We used a machine-learned model to estimate what the named method would give for every value below; these are not calculations or measurements. Some random noise has been added.

The ML-predicted r2SCAN result for the interfacial work of separation (both surfaces relaxed, impurity retained by the one that binds it more strongly) of α-MoB-type MoB(112) covered first with C at a coverage of 0.25 ML and then with RuAl(110) (remark: not checked against measurements) is about 3.70 J/m².
Going by ML-predicted r2SCAN, the relaxed work of separation (cost per unit area of detaching the film, with the impurity on the more favourable face) for polar orthorhombic hafnia-type ZrO2(110) covered first with 8.1 Zr atoms per square nanometre and then with Pd(111) (remark: not checked against measurements) should be about 1.4 J/m².
We report the ML-predicted r2SCAN relaxed interfacial work of separation for Ag(001)/MgF2(110) (rutile structure) with O at 1/2 monolayer coverage between film and substrate (remark: not checked against measurements) as about 0.85 J/m2.
Modelling Pd(111) bonded to KTaO3(110) (cubic perovskite structure) with a sheet density of 5.9e14 O atoms per cm² in between (remark: not checked against measurements) with ML-predicted r2SCAN, one finds that the relaxed separation energy per unit area is about 0.5 J/m².
The short answer is that the ML-predicted r2SCAN segregation energy (best interface site versus semiconductor bulk, negative values favour pile-up) for PtSi on SiGe(110) with a single Na interstitial at the interface (remark: an idealized interface) is -1.84 eV.
ML-predicted HSE06 | H on the Ge sublattice directly beside the Bi-on-Ge substitution in Ge (Fd-3m) | binding energy (neutral pair relative to its separate neutral parts, positive if bound) | 1.7 eV
For a dopant-vacancy complex of composition Ga3V in Si (Fd-3m) with interstitial Nb attached (remark: all defects neutral), the interstitial trapping energy expected from ML-predicted HSE06 is 1.9 eV.
Density functional theory with ML-predicted r2SCAN+rVV10 puts the work of separation (relaxed, with the impurity staying on whichever surface gives the lower energy) for the Co(0001)/B-type pentoxide-type Ta2O5(100) interface after the addition of an amount of O equivalent to 0.47 ML (remark: this method failed a lab check: a work of adhesion's change between two substrates) at about 0.51 J/m2.
